To the reader: each result here is what a machine-learned model estimates the named functional would give, not a calculation or measurement. Some random noise has been added.

For a system consisting of the Ga(010)/rutile-type MgF2(100) stack with an amount of P equivalent to 1 ML between the layers (remark: this method failed a lab check: a work of adhesion's change between two substrates), the ML-r2SCAN+rVV10 interfacial work of separation is 0.56 J/m2.
Entry for Pb(001) on TaN-ended ε-TaN-type TaN(11-21) with 1.11 ML of C where the two meet (remark: this method has passed no lab check, and failed one on pairs that react): ML-r2SCAN+rVV10 relaxed separation work (lower of the values for leaving the impurity on the film or on the substrate) = 1.4 J/m2.
For the relaxed separation work (lower of the values for leaving the impurity on the film or on the substrate) of the Cu(111)/Pd2Si(10-11) (Fe2P structure) interface with 1.2e15 atoms/cm² of F (remark: this method has passed no lab check, and failed one on pairs that react), ML-r2SCAN+rVV10 yields 0.7 J/m².
For TiAl(101) on YF3(010) (β-YF3 structure) with an amount of S equivalent to 0.19 ML trapped beneath the film (remark: not checked against measurements), the relaxed work of separation expected from ML-r2SCAN is 0.04 J/m2.
When the interface between Sn(100) and ruthenium diboride-type RuB2(210) containing F at 1.25 monolayer coverage (remark: this method has passed no lab check, and failed one on pairs that react) is treated with ML-r2SCAN+rVV10, the impurity-modified work of separation is 1.06 J/m².
This section concerns the Au(111)/CoSi(110) (FeSi structure) stack with 7.4 atoms/nm² of H between the layers (remark: not checked against measurements), whose work of separation (relaxed, with the impurity staying on whichever surface gives the lower energy) in ML-r2SCAN is 1.1 J/m2.
For the relaxed interfacial work of separation for Al(111) in contact with CrB-type VB(101) across an interface containing 4.4 Cl atoms per square nanometre (remark: this method has passed no lab check, and failed one on pairs that react), the ML-r2SCAN+rVV10 value is 1.4 J/m².
What does ML-r2SCAN give for the relaxed adhesion energy (work per area to split the interface, minimized over which surface keeps the impurity) of the Cu(111)/ZrC(001) (rock salt structure) interface after the addition of S at a coverage of 1/3 ML (remark: not checked against measurements)? about 0.3 J/m².
The ML-r2SCAN+rVV10 value of the work of adhesion (energy per area to part the interface into relaxed surfaces, leaving the impurity where the energy is lower) for TiN(001) bonded to TiSi-ended Mn5Si3-type Ti5Si3(0001) with Cl impurities at 9.1e14 cm⁻² in between (remark: this method has passed no lab check, and failed one on pairs that react) is 1.19 J/m2.
The ML-r2SCAN result for the impurity-modified work of separation of Au(111) on α-MoB-type MoB(112) with S at a dose of 8.7e14 cm^-2 trapped beneath the film (remark: not checked against measurements) is about 0.1 J/m².
